Os<sub>2</sub>USi<sub>2</sub> [P4/nmm]
functional: ML-r2SCAN
shear elastic modulus: 76 GPa